Surrogate-model predictions

P63/mmc AuSn(10-11) on P-62m Pd2Si(10-10) / ML-predicted r2SCAN+rVV10 / work per unit area to separate the interface into two free surfaces 2.3 J/m2
CaI₂(0001) on an AlInP₂(100) [zincblende (110)] substrate / ML-predicted r2SCAN+rVV10 / work per unit area to separate the interface into two free surfaces 0.2 J/m2